Surrogate-model predictions

Within surrogate DFT (r2SCAN), migration of the N interstitial in hcp Co (space group P63/mmc, #194) is found to have a migration barrier of 1.09 eV. A complex of a N interstitial and N on the O site in monoclinic HfO2 was studied in ML-estimated hybrid DFT (HSE06), where its binding energy for N_O⁻ + N_i⁺ → (N_O-N_i)⁰ (energy cost of separating the pair) equals 1.54 eV. A complex of Ta on the Zr site and C on the Zr site in monoclinic ZrO2 was studied in ML-hybrid DFT (HSE06) (remark: shallow levels aren't counted), where its (3+/2+) thermodynamic transition level above the valence band edge equals 0.31 eV. Within estimated hybrid DFT (HSE06), P on O's site next to W on Si's site in HfSiO4 (space group I41/amd) (remark: shallow levels aren't counted) is found to have a (−/2−) thermodynamic transition level above the valence band edge of 6.46 eV. Within ML-estimated hybrid DFT (HSE06), a complex of a Fe interstitial and Ge on the In site in InP (remark: shallow levels aren't counted) is found to have a (2+/+) thermodynamic transition level above the valence band edge of 0.62 eV. Within ML-estimated DFT (r2SCAN), P migration by the interstitial mechanism in GeO2 (space group P42/mnm) (rutile, charge +1) is found to have a migration barrier of 1.67 eV. A complex of a F interstitial and Ge on the Mo site in 2H-MoS2 (space group P63/mmc, #194) was studied in ML-predicted hybrid DFT (HSE06) (remark: shallow levels aren't counted), where its (−/2−) thermodynamic transition level above the valence band edge equals 0.76 eV. Within ML-hybrid DFT (HSE06), interstitial K next to interstitial Ni in alpha-Al2O3 (space group R-3c) (remark: shallow levels aren't counted) is found to have a (4+/3+) thermodynamic transition level above the valence band edge of 0.42 eV. Within ML-hybrid DFT (HSE06), a complex of In on the Ga site and Hf on the Ga site in GaN is found to have a binding energy for Hf_Ga⁺ + In_Ga⁰ → (Hf_Ga-In_Ga)⁺ (energy cost of separating the pair) of 0.02 eV. A complex of a H interstitial and Al on the Ge site in zincblende SiGe (alloy with ordered site occupancy) was studied in estimated hybrid DFT (HSE06) (remark: shallow levels aren't counted), where its (0/2−) thermodynamic transition level below the conduction band edge equals 0.09 eV. Within ML-predicted hybrid DFT (HSE06), a complex of a Li interstitial and Al on the Si site in 3C-SiC is found to have a binding energy for Al_Si⁻ + Li_i⁺ → (Al_Si-Li_i)⁰ (energy cost of separating the pair) of 0.66 eV. A complex of an O vacancy and Y on the Ga site in monoclinic InGaZnO4 (space group P2/m, #10) (alloy with ordered site occupancy) was studied in surrogate hybrid DFT (HSE06) (remark: shallow levels aren't counted), where its (2+/0) thermodynamic transition level above the valence band edge equals 2.57 eV. A complex of S on the N site and As on the N site in AlN was studied in ML-predicted hybrid DFT (HSE06), where its binding energy for As_N⁺ + S_N⁺ → (As_N-S_N)²⁺ (energy cost of separating the pair) equals -0.29 eV. Migration of the Fe interstitial in rutile TiO2 (space group P42/mnm, #136) (+2 charge state) was studied in ML-DFT (r2SCAN), where its migration barrier equals 1.39 eV. Within ML-estimated hybrid DFT (HSE06), a complex of N on the As site and Li on the Ga site in GaAs (remark: shallow levels aren't counted) is found to have a (−/2−) thermodynamic transition level below the conduction band edge of 1.06 eV. Migration of the Mn interstitial in rutile SnO2 (space group P42/mnm, #136) (neutral) was studied in surrogate DFT (r2SCAN), where its migration barrier equals 0.37 eV. A complex of Mg on the Hf site and Ge on the Hf site in monoclinic HfZrO4 (space group Pc, #7) (alloy with ordered site occupancy) was studied in ML-predicted hybrid DFT (HSE06) (remark: shallow levels aren't counted), where its (+/0) thermodynamic transition level above the valence band edge equals 0.72 eV. Nb on Be's site next to a vacancy of O in wurtzite BeO (space group P63mc) was studied in ML-hybrid DFT (HSE06) (remark: shallow levels aren't counted), where its (2−/3−) thermodynamic transition level below the conduction band edge equals 1.31 eV. Within ML-predicted DFT (r2SCAN), As migration by the vacancy mechanism in Sc2O3 (space group Ia-3) (bixbyite, on O's site, paired with a vacancy of O, charge -1) is found to have a migration barrier of 3.07 eV. Within estimated hybrid DFT (HSE06), a complex of an O interstitial and a substitutional Pt impurity in Ge is found to have a binding energy for Pt_Ge⁰ + O_i⁰ → (Pt_Ge-O_i)⁰ (energy cost of separating the pair) of 0.54 eV. Ge on In's site next to S on O's site in bixbyite In2O3 (space group Ia-3) was studied in estimated hybrid DFT (HSE06) (remark: shallow levels aren't counted), where its (3+/+) thermodynamic transition level above the valence band edge equals 1.32 eV. Within ML-predicted hybrid DFT (HSE06), a complex of Sc on the B site and Ga on the B site in h-BN is found to have a binding energy for Ga_B⁻ + Sc_B⁻ → (Ga_B-Sc_B)²⁻ (energy cost of separating the pair) of 0.68 eV. Within ML-hybrid DFT (HSE06), a complex of a N interstitial and a substitutional As impurity in cubic diamond (C) is found to have a binding energy for E_F = E_v + E_g/2 (energy cost of separating the pair) of 0.86 eV. Within surrogate hybrid DFT (HSE06), a complex of a Na interstitial and a substitutional N impurity in Si is found to have a binding energy for neutral defects (energy cost of separating the pair) of 1.38 eV.